A fitted model's guesses for materials that may not exist (not simulated directly)

[ML-r²SCAN+rVV10] TiSe2/1L-PdS2: unrelaxed work of separation = 0.3 J/m²